Approximate values from a learned model for materials that may not exist:

When KTl2NpBr8 (potassium thallium neptunium bromide) (Pmc2_1, no. 26) is calculated with ML-r²SCAN+rVV10, the predicted E_gap is 0.24 eV.
When the NaTaO3–Ba0.5Sr0.5Hf0.25Ti0.75O3 heterointerface grown on SrTiO3(001) is calculated with an ML model of a dielectric-dependent hybrid + spin-orbit coupling (remark: this method failed a lab check), the conduction band discontinuity ΔEc (positive if higher in Ba0.5Sr0.5Hf0.25Ti0.75O3) is -0.44 eV.
We ran ML-r²SCAN+rVV10 with HSE06 band edges on the K2PtCl4(201)/Rb2S(110) heterojunction and found that its valence band discontinuity ΔEv (positive if higher in K2PtCl4) is -1.78 eV.
When a-B0.63Si0.33Ti0.04Ox is calculated with ML-r²SCAN+rVV10 (remark: a learned potential made the glass), the density (d) is 2.05 g/cc.